Machine-learning estimates, not calculations

ThNi2 (10-10) deposited on Sr2Nb2O7 (010) was studied in ML-estimated r²SCAN+rVV10 (remark: this method failed a lab check: work of separation), where its work of separation equals 1.9 J/m².

CaSe (100) deposited on CaZn2As2 (0001) was studied in ML-estimated r²SCAN+rVV10, where its work of separation equals 0.6 J/m².

Within ML-estimated r²SCAN+rVV10, MgCu2 (100) deposited on cubic C (100) (remark: this method failed a lab check: work of separation) is found to have a work of separation of 3 J/m².

Within ML-estimated r²SCAN+rVV10, Ta2O5 (100) deposited on CdAs2 (110) is found to have a work of separation of 0.7 J/m².

TiRe (111) deposited on Pd13Te3 (111) was studied in ML-estimated r²SCAN+rVV10, where its work of separation equals 5.2 J/m².

LaRh2 (111) deposited on ThNi2 (0001) was studied in ML-estimated r²SCAN+rVV10, where its work of separation equals 3.2 J/m².

VNi3 (101) deposited on Rh2P (111) was studied in ML-estimated r²SCAN+rVV10, where its work of separation equals 4.1 J/m².

Within ML-estimated r²SCAN+rVV10, Al-terminated Ta2AlC (0001) with a Cd (0001) overlayer (remark: this method has passed no lab check, and failed one on pairs that react) is found to have a work of separation of 1.8 J/m².

Within ML-estimated r²SCAN+rVV10, Al (111) deposited on BaPbO3 (110) (remark: this method failed a lab check: work of separation) is found to have a work of separation of 3.5 J/m².

Within ML-estimated r²SCAN+rVV10, Pm-3m TmAu(111) on P213 RhSi(111) is found to have a work of separation of 3.2 J/m².

Within ML-estimated r²SCAN+rVV10, Ag3Sn (100) deposited on LaPb3 (111) is found to have a work of separation of 1.4 J/m².

Within ML-estimated r²SCAN+rVV10, Pm-3n V3Sb(111) on P63/mmc Ho(0001) is found to have a work of separation of 3.3 J/m².

Within ML-estimated r²SCAN+rVV10, Ca3WO6 (10-1) deposited on CuBr (110) is found to have a work of separation of 0.8 J/m².

In (001) deposited on HfSiS (001) was studied in ML-estimated r²SCAN+rVV10, where its work of separation equals 0.4 J/m².

Within ML-estimated r²SCAN+rVV10, P63/mmc Hf(0001) on F-43m LiZnP(110) (remark: this method failed a lab check: work of separation) is found to have a work of separation of 2.5 J/m².

P21/m MoTe2(001) on Pbcn W2C(101) was studied in ML-estimated r²SCAN+rVV10, where its work of separation equals 2 J/m².

MnPd (001) deposited on YMg (100) was studied in ML-estimated r²SCAN+rVV10, where its work of separation equals 3 J/m².

TiSi2 (010) (Fddd) deposited on V8N (100) was studied in ML-estimated r²SCAN+rVV10, where its work of separation equals 4.5 J/m².

Bi2Ru2O7 (110) deposited on Cs2PbCl6 (110) was studied in ML-estimated r²SCAN+rVV10 (remark: this method failed a lab check: work of separation), where its work of separation equals 1 J/m².

Within ML-estimated r²SCAN+rVV10, CoSi2 (111) deposited on TiSb2 (112) is found to have a work of separation of 1.8 J/m².

Within ML-estimated r²SCAN+rVV10, NaBr (110) deposited on BaI2 (101) is found to have a work of separation of 0.3 J/m².

Within ML-estimated r²SCAN+rVV10, Bi (0001) deposited on ErAs (100) is found to have a work of separation of 0.5 J/m².

Within ML-estimated r²SCAN+rVV10, MgSc2S4 (110) deposited on RbDyO2 (10-14) is found to have a work of separation of 0.8 J/m².

Mo3Si (110) deposited on AlB2-type YSi2 (10-10) was studied in ML-estimated r²SCAN+rVV10, where its work of separation equals 4.8 J/m².

Within ML-estimated r²SCAN+rVV10, Ni (111) deposited on tetragonal YSi2 (001) is found to have a work of separation of 3.6 J/m².

Within ML-estimated r²SCAN+rVV10, Co2FeAl (110) deposited on LaLuO3 (100) (remark: this method failed a lab check: work of separation) is found to have a work of separation of 1.6 J/m².

Bi (0001) deposited on YCu5 (0001) was studied in ML-estimated r²SCAN+rVV10, where its work of separation equals 1.3 J/m².

Within ML-estimated r²SCAN+rVV10, LaRu2 (110) deposited on Hf5Te4 (100) is found to have a work of separation of 2.2 J/m².

SrTe (100) deposited on CuAlSe2 (110) was studied in ML-estimated r²SCAN+rVV10, where its work of separation equals 0.4 J/m².

Within ML-estimated r²SCAN+rVV10, LuIr2 (100) deposited on NaMgF3 (010) (remark: this method failed a lab check: work of separation) is found to have a work of separation of 1.4 J/m².

Pnma SrRuO3(100) on Cmcm YGe(001) was studied in ML-estimated r²SCAN+rVV10, where its work of separation equals 2.3 J/m².

Within ML-estimated r²SCAN+rVV10, I41/a CaWO4(001) on Fd-3m MgSc2S4(100) is found to have a work of separation of 0.9 J/m².